According to ML-r2SCAN meta-GGA, a LaRu₂/AlN(0001) Schottky contact has an interfacial energy σ of 1.30 J/m2.

According to ML-r²SCAN+rVV10, W₀.₇₆Mg₀.₁₈Zr₀.₀₆Ox glass (remark: a learned potential made the glass) has an E of 43.7 GPa.

According to ML-r²SCAN+rVV10, MgCd₅P₄ in Ibca (temperature: 300) has an average LTC at room temperature excluding isotope scattering, from r2SCAN Boltzmann transport calculations of 0.75 W/(m·K).

At the ML-r²SCAN with HSE06 band edges level, a GdSi/6H-SiC(0001̄) Schottky contact (remark: this method failed a lab check; 4f levels left out) shows an Ec − EF at the interface of 2.09 eV.

At the ML-r²SCAN+rVV10 level, C₆H₈O₄ in P1 shows an effective mass of electrons of 4.5 m_0.

At the ML-r²SCAN+rVV10 level, Ba₂ScCl₇ in P2₁/c shows a hole effective mass mp* of 7.5 m_0.

According to ML-r²SCAN+rVV10, amorphous Hf59La33Ba8 oxide (remark: a learned potential made the glass) has an E of 103 GPa.

At the ML-r²SCAN+rVV10 with HSE06 band edges level, Pt(001)/LaGaO₃(010) (orthorhombic perovskite type) shows an Ec − EF at the interface of 3.30 eV.

At the ML-PBEsol+U level, Sr2RuO4 in C2221 shows a static dielectric constant κ of 21.3.

According to ML-r2SCAN meta-GGA, bismuth in cobalt at 800 K has a free energy of grain boundary segregation of -1.05 eV.

At the ML-r²SCAN+rVV10 level, BiGaS₂ in R3̄m shows an estimated bandgap of 0.00 eV.

At the ML-r2SCAN meta-GGA level, Sc₂GaTiO₂ (100) in P4̄m2 shows a work function Φ of 3.01 eV.

According to ML-r²SCAN+rVV10 with HSE06 band edges, the point defect Tm_Ba in Ba₃InSe₄Br in I4/mcm (remark: further charges may be stable; 4f levels left out) has a charge-state transition level (+1/0) referenced to the VBM of 2.63 eV.

At the ML-r2SCAN meta-GGA level, Hf4PdAu in Cmmm shows a Drude plasma frequency of 3.89 eV.

According to ML-r2SCAN meta-GGA, the (10-11) surface of Cu6Sn2Pd23 in R-3m has a work function Φ of 4.82 eV.

At the ML-r2SCAN meta-GGA level, the point defect V_O× in Ba₃InRhO₆ in R3̄c (O-rich) shows a formation enthalpy of 4.15 eV.